According to ML-hybrid DFT (HSE06), the (010) surface of Sr2GaNbO6 [P21/c] (from the bulk band edges) has an electron affinity (EA) of 2.54 eV.
At the ML-DFT (r2SCAN) level, triclinic K3TeW2O6 [P-1, #2] shows a dE_g/dP of -15 meV/GPa.
At the ML-DFT (r2SCAN) level, orthorhombic Sr2RhAu [Amm2, #38] shows a transverse wave speed cT of 1.73 km/s.
At the ML-r2SCAN+rVV10 level, SrZr4Ge5 [C2/m] shows a density of states at the Fermi energy of 0.388 per eV per atom.